# ML estimates for materials that may not exist

RhBO3 (P6322) by ML-DD-r2SCANH with spin-orbit coupling => estimated band-gap energy 3.17 eV
AlHfO6P (P21, #4) by ML-HSE06 => estimated band-gap energy 6.51 eV
Cl4Mn3O2 (Pmn21, #31) by ML-HSE06 => estimated band-gap energy 1.29 eV
CoNi4Sb3YZn (P3m1, #156) by ML-HSE06 => estimated band-gap energy 0.00 eV
Cl6Cs2NpRb (P21/c, #14) by ML-HSE06 => estimated band-gap energy 3.86 eV
Nd2O7Sc2Sr (I4/mmm, #139) by ML-GW (G0W0 from r2SCAN) (remark: 4f levels left out) => estimated band-gap energy 5.63 eV
ordered CsAl1.5Ga1.5F8 (P4/nmm, #129) by ML-HSE06 => estimated band-gap energy 5.13 eV
B2Fe5La (Immm, #71) by ML-HSE06 => estimated band-gap energy 0.00 eV
F6HgSr2 (Immm, #71) by ML-HSE06 => estimated band-gap energy 5.14 eV
ordered Cs2Te0.8Se0.2 (I4/m, #87) by ML-HSE06 => estimated band-gap energy 2.65 eV
Cl7H4OSb3W (Pmc21, #26) by ML-HSE06 => estimated band-gap energy 1.55 eV
HoLiPbSe3 (Pnma, #62) by ML-HSE06 (remark: 4f levels left out) => estimated band-gap energy 2.52 eV
KNiF4·H2O (C2/c, #15) by ML-HSE06 => estimated band-gap energy 4.31 eV
BaIn4Se7 (Pmn21, #31) by ML-HSE06 => estimated band-gap energy 2.12 eV
CdClHS4Zn3 (P21/m, #11) by ML-HSE06+D3 => estimated band-gap energy 3.29 eV
Nd2(Sn4H4O4)2(Sn2O4)·2H2O (P-1, #2) by ML-HSE06 (remark: 4f levels left out) => estimated band-gap energy 2.51 eV
InMgO4V (Imma, #74) by ML-HSE06 => estimated band-gap energy 2.92 eV
Au2CrO6Pt (Imma, #74) by ML-HSE06 => estimated band-gap energy 0.05 eV
CCo4In2O11 (P-1, #2) by ML-HSE06 => estimated band-gap energy 2.89 eV
CoGaO3 (P63/mmc, #194) by ML-GW (G0W0 from r2SCAN) => estimated band-gap energy 2.55 eV
ordered SrTe0.4375Se0.0625S0.5 (Pmm2, #25) by ML-HSE06 => estimated band-gap energy 2.53 eV
AuBr3Cs2Sn (P-1, #2) by ML-HSE06 => estimated band-gap energy 1.76 eV
Hf4Pb3S14Sr3 (Pnma, #62) by ML-HSE06 => estimated band-gap energy 2.03 eV
INi (P4/nmm, #129) by ML-HSE06 with spin-orbit coupling => estimated band-gap energy 0.49 eV